## V(110) bonded to rhombohedral trifluoride-structured AlF3(11−20)
ML-r2SCAN+rVV10 results
remark: this method failed a lab check
work of interfacial separation per unit area: 1.1 J/m²

## TiAl(101) on SnO2(110) (rutile structure)
ML-r2SCAN+rVV10 results
remark: this method failed a lab check
work of interfacial separation per unit area: 3.0 J/m²

## CuZn(110) bonded to rutile-structured SnO2(101)
ML-r2SCAN+rVV10 results
remark: this method failed a lab check
work of interfacial separation per unit area: 1.7 J/m²

## Pd(001) bonded to MnP-structured NiGe(011)
ML-r2SCAN+rVV10 results
remark: this method failed a lab check
work of interfacial separation per unit area: 3.4 J/m²

## CuAu(101) bonded to Hf-terminated orthorhombic perovskite-structured SrHfO3(101)
ML-r2SCAN+rVV10 results
remark: this method failed a lab check
work of interfacial separation per unit area: 1.2 J/m²

## Zn(0001) bonded to TiO2(001) (anatase type)
ML-r2SCAN+rVV10 results
remark: this method failed a lab check
work of interfacial separation per unit area: 0.6 J/m²

## CuZn(110) bonded to anti-CdI2-structured Nb2C(01−12)
ML-r2SCAN+rVV10 results
remark: this method failed a lab check
work of interfacial separation per unit area: 3.1 J/m²

## Ba(110) on BaWO4(101) (scheelite structure)
ML-r2SCAN+rVV10 results
remark: this method failed a lab check
work of interfacial separation per unit area: 0.7 J/m²

## Rh(111) bonded to ZrO2(101) (tetragonal zirconia type)
ML-r2SCAN+rVV10 results
remark: this method failed a lab check
work of interfacial separation per unit area: 1.5 J/m²

## Y(0001) bonded to delafossite-structured PtCoO2(01−12)
ML-r2SCAN+rVV10 results
remark: this method failed a lab check
work of interfacial separation per unit area: 4.5 J/m²

## AgMg(110) bonded to Mo-terminated A15-structured Mo3Si(001)
ML-r2SCAN+rVV10 results
remark: this method failed a lab check
work of interfacial separation per unit area: 2.5 J/m²

## Pt(001) bonded to rutile-structured SnO2(110)
ML-r2SCAN+rVV10 results
remark: this method failed a lab check
work of interfacial separation per unit area: 1.7 J/m²